# Predictions of a model fitted to DFT (not simulated directly)

With ML-HSE06+SOC, we obtain for the junction between In0.4375Ga0.5625As0.75Sb0.25 and In0.4375Al0.375Ga0.1875As grown on InP(001) (remark: this method failed a lab check) a valence-band edge of the first layer above that of the second layer of 0.50 eV.
Calculations on V7Ti16BeO40 (P1) with ML-r²SCAN+U and HSE06 yield an optical dielectric constant of 6.15.
With ML-r²SCAN+rVV10, we obtain for Sr2P6O17 (P21) a shear elastic modulus of 28.5 GPa.
Calculations on a neutral O vacancy in CdMnFe4O8 (F-43m) (O-rich) with ML-r²SCAN+U yield an energy of formation of 4.07 eV.
With ML-HSE, we obtain for YNF (P-3m1) an optical dielectric constant of 4.01.
With ML-r²SCAN, we obtain for U3SrMg2N8 (R3m) an electron band mass of 10.0 m_0.
Calculations on amorphous Si64Ge19Na17 oxide with ML-r²SCAN with HSE06's shift (remark: a learned potential made the glass; this method failed a lab check) yield a predicted band gap energy by the Tauc method of 5.60 eV.
Calculations on Ni2Cu3Ir3 (R-3m) with ML-r²SCAN yield a shear elastic modulus of 108 GPa.